Ag₁₄Fe₄Ge₄Ir₈Nb in Pmmm, orthorhombic was studied in ML-r2SCAN meta-GGA, where its electrical resistivity times electron MFP equals 22.8 ×10⁻¹⁶ Ω m².
Within ML-r2SCAN meta-GGA, Cu₄La₂PdY₃ in P4̄m2, tetragonal is found to have an electrical resistivity times electron MFP of 16.4 ×10⁻¹⁶ Ω m².
Within ML-r2SCAN meta-GGA, Cs₅CuGa₄ in P4/mmm, tetragonal is found to have an electrical resistivity times electron MFP of 68 ×10⁻¹⁶ Ω m².
Within ML-r2SCAN meta-GGA, BaMg₄ in I4/m, tetragonal is found to have an electrical resistivity times electron MFP of 19.8 ×10⁻¹⁶ Ω m².
Within ML-r2SCAN meta-GGA, Hf₂MgN₄Ta in Imma, orthorhombic is found to have an electrical resistivity times electron MFP of 11.9 ×10⁻¹⁶ Ω m².
Ni6Ag2Bi in C2/m was studied in ML-r2SCAN meta-GGA, where its electrical resistivity times electron MFP equals 13.3 ×10⁻¹⁶ Ω m².
Within ML-r2SCAN meta-GGA, Al₂FeNi₉ in P4/mmm, tetragonal is found to have an electrical resistivity times electron MFP of 13.4 ×10⁻¹⁶ Ω m².
NiPdS₂Sc₄ in R3̄m, rhombohedral was studied in ML-r2SCAN meta-GGA, where its electrical resistivity times electron MFP equals 16.7 ×10⁻¹⁶ Ω m².